Estimated by a model fitted to DFT

Crystal  Theory  Remark  Work of separation [J/m^2]
R-3m Bi (0001)/Fm-3m Fe3Al (111) interface  surrogate r2SCAN+rVV10  -  1.84
P-62m Pd2Ge (10-10)/P63/mcm Hf5Si3 (10-11) interface  surrogate r2SCAN+rVV10  -  3.74
P6/mmm TaB2 (10-12)/P213 CoSi (100) interface  surrogate r2SCAN+rVV10  -  3.71
P63/mmc Be(10-11) on Cmce KO(111)  surrogate r2SCAN+rVV10  this method failed a lab check: work of separation  0.49
I4/m Hf5Te4 (110)/Fd-3m Si (110) interface  surrogate r2SCAN+rVV10  this method failed a lab check: work of separation  1.39
Pm-3m HfIr3(111) on P-62m Pd2Si(11-21)  surrogate r2SCAN+rVV10  -  4.26
Pm-3m ZrRu (100)/P63/m Nb3S4 (11-20) interface  surrogate r2SCAN+rVV10  -  2.56
Cmcm ZrGe2 (010)/Fm-3m TbAs (100) interface  surrogate r2SCAN+rVV10  -  1.66